Crystal, Symmetry, Case, Theory, Remark, Result
orthorhombic ordered Mg1.75Cd0.75Zn0.5As2, Pmm2, -, ML-DFT-r2SCAN, -, hole effective mass 0.43 m0
orthorhombic La6Hf2Ga26RuRh3, Pmmn, -, ML-DFT-r2SCAN, -, plasma energy 2.61 eV
monolayer PdS2 on Mo(110), -, -, ML-r2SCAN+rVV10, -, unrelaxed W_sep 4.59 J/m²
trigonal Tl4Pd2Pb2S5, P-3m1, -, ML-DFT-HSE06, -, estimated electronic band gap 0.20 eV
tetragonal ordered ZnTe0.25Se0.5S0.25, I-42m, "v_Zn^{×} center, Zn-rich regime", ML-r2SCAN+rVV10, -, E_f 3.26 eV
tetragonal ordered CsIn0.5Ga0.5Te2, I-42m, -, ML-r2SCAN+rVV10, -, estimated electronic band gap 1.39 eV
orthorhombic (NH4)2Mg3(CrO4)3(OH)2·2H2O, Cmc2_1, -, ML-r2SCAN+rVV10, -, hole effective mass 14.4 m0
monoclinic Cs2ThI4Cl2, C2/m, -, ML-r2SCAN+rVV10, -, electron effective mass m* 3.9 m0
cubic Nb (110) deposited on cubic ZnGa2O4 (110), -, -, ML-r2SCAN+rVV10, this method failed a lab check, ideal work of separation (W_sep) 2.84 J/m²
cubic Pd13Te3 (110) contact on tetragonal TeO2 (101), -, -, ML-r2SCAN+rVV10 with HSE06 band edges, this method failed a lab check, electron injection barrier 1.75 eV
Ba2Sr6PdAu, Fm-3m, -, ML-DFT-r2SCAN, -, plasma energy 2.36 eV
trigonal Ra3Ga3NbSi2O14, P321, -, ML-DFT-r2SCAN, -, estimated electronic band gap 4.02 eV
monoclinic Sr2BiTaO6, C2, -, ML-r2SCAN and HSE06, -, ε_inf 4.25
TlPa3Te4, Cmmm, -, ML-r2SCAN+rVV10, -, ΔE_f -0.81 eV per atom
Ir(001) on MoO2(010) (tugarinovite structure), -, -, ML-r2SCAN+rVV10, this method failed a lab check, separation work 2.32 J/m²
hexagonal WTe2, P6_3/mmc, "O_Te center, at the defect's most favorable μ limit", ML-r2SCAN+rVV10 with HSE06 band edges, further charges may be stable, defect formation energy at mid-gap 1.18 eV
hexagonal Al4SiC4, -, H_i center, "an ML model of the study of a defect (r2SCAN, against HSE06's band edges)", further charges may be stable, defect formation energy at mid-gap under the most favorable growth conditions 1.18 eV
monoclinic YHf7Os7C15, Cm, -, ML-DFT-HSE06, -, estimated electronic band gap 0.00 eV
amorphous Y0.91Mg0.09Ox, -, -, ML-r2SCAN with HSE06's shift, a learned potential made the glass; this method failed a lab check, estimated Tauc gap 5.16 eV
TiN (001) on K-terminated KMgF3 (001), -, -, ML-r2SCAN+rVV10, this method failed a lab check, separation work 0.31 J/m²
monoclinic ZrSnTe4, P2/m, -, ML-DFT-r2SCAN, -, ΔE_f -0.59 eV per atom
orthorhombic La3Ni2V2Si4, Immm, -, ML-DFT-r2SCAN, -, modulus of rigidity 53 GPa
Pnnm CuSe2(010) on C2/c SrGeO3(10-1), -, -, ML-r2SCAN+rVV10 with HSE06 band edges, this method failed a lab check, electron injection barrier 1.78 eV
amorphous Si0.7P0.2Hf0.1Ox, -, -, ML-DFT-r2SCAN, a learned potential made the glass, static relative permittivity 4.62